None of the values below was calculated or measured; each is a machine-learned estimate of what the named method would yield. Some random noise has been added.

[ML-predicted HSE06] The total cluster binding energy for the B2SiV cluster in germanium (remark: all defects neutral) is 0.17 eV.
For a system consisting of Sc on the Sn sublattice directly beside Nb substituting for Sn in SnO2, the ML-predicted HSE06 pair binding energy (neutral charge states, negative if unbound) is 2.86 eV.
As for the Rh(111)/FeB-type TiSi(110) interface with F at a dose of 4.5e14 cm^-2 (remark: this method has passed no lab check, and failed one on pairs that react), the interfacial work of separation (both surfaces relaxed, impurity retained by the one that binds it more strongly) with ML-predicted r2SCAN+rVV10 comes out at about 3.32 J/m2.
We report the ML-predicted HSE06 defect binding energy (pair and separate parts all uncharged, positive means bound) for monolayer WS2 with an extra F atom on the monolayer sitting right next to substitutional Ga on the W site as 1.7 eV.
ML-predicted HSE06 pair binding strength (energy by which the neutral pair lies below its separate neutral constituents) for a pair of adjacent defects in SiGe, ordered as zinc blende (the real alloy is random) comprising F at a site normally held by Ge and the Mn-on-Si substitution: about 2.8 eV.
The entry for an overlayer of Cu3Au(111) on CaF2(111) (fluorite structure) with 0.62 ML of S at the buried interface (remark: this method failed a lab check: a work of adhesion's change between two substrates) records the ML-predicted r2SCAN+rVV10 work of separation (relaxed separated slabs minus the joined interface, per unit area, with the impurity on its preferred side) as 0.6 J/m2.
The entry for the Os(0001)/Ga2O3(100) (β-gallia structure) stack with Si at a coverage of 0.88 ML between the layers (remark: not checked against measurements) records the ML-predicted r2SCAN relaxed work of separation (impurity left on the energetically preferred surface) as 0.04 J/m2.
